Estimated by a model fitted to DFT

The complex formed by a substitutional Te impurity and a Fe interstitial defect in C (space group Fd-3m, #227) was studied in estimated hybrid DFT (HSE06) (remark: shallow levels aren't counted), where its trap depth E_c − E_t (+1/0) equals 1.93 eV.
O on S's site next to Si on W's site in 2H-WS2 (space group P63/mmc) was studied in surrogate hybrid DFT (HSE06) (remark: shallow levels aren't counted), where its trap depth E_c − E_t (-1/-2) equals 0.78 eV.
Within estimated hybrid DFT (HSE06), the complex formed by a Ti dopant on a B site and a Mn interstitial defect in h-BN (remark: shallow levels aren't counted) is found to have a trap depth E_c − E_t (+1/0) of 2.13 eV.
Within surrogate hybrid DFT (HSE06), In on Ga's site next to Li on Ga's site in beta-Ga2O3 (space group C2/m) (remark: shallow levels aren't counted) is found to have a trap depth E_c − E_t (0/-1) of 2.82 eV.
The complex formed by a Ge dopant on a C site and a Ge dopant on a Si site in 3C-SiC was studied in ML-predicted hybrid DFT (HSE06) (remark: shallow levels aren't counted), where its trap depth E_c − E_t (+1/0) equals 1.9 eV.
Sb on Ti's site next to a vacancy of O in anatase TiO2 (space group I41/amd) was studied in ML-predicted hybrid DFT (HSE06) (remark: shallow levels aren't counted), where its trap depth E_c − E_t (+3/+1) equals 0.09 eV.
Within ML-hybrid DFT (HSE06), the complex formed by a Hf dopant on a Mo site and a Ta dopant on a Mo site in 2H-MoS2 (space group P6_3/mmc, #194) (remark: shallow levels aren't counted) is found to have a trap depth E_c − E_t (-2/-3) of 0.37 eV.
Within estimated hybrid DFT (HSE06), the complex formed by a Fe interstitial defect and a H interstitial defect in baddeleyite (ZrO2) (remark: shallow levels aren't counted) is found to have a trap depth E_c − E_t (+3/+2) of 3.06 eV.
Within surrogate hybrid DFT (HSE06), the complex formed by a Br dopant on an O site and a vanadium interstitial defect in monoclinic HfO2 (remark: shallow levels aren't counted) is found to have a trap depth E_c − E_t (+2/+1) of 1.96 eV.